The (010) surface of KTh<sub>2</sub>S<sub>4</sub> (potassium thorium sulfide) in No. 11 was studied in ML-r²SCAN+rVV10, where its work function equals 2.63 eV.
Interstitial Be in In2WO6 in P212121 was studied in an ML model of the study of a defect (r²SCAN, against HSE06's band edges, with one trapped carrier's self-interaction removed) (remark: further charges may be stable), where its E<sub>form</sub> (mid-gap Fermi level, growth conditions favoring the defect) equals -0.98 eV.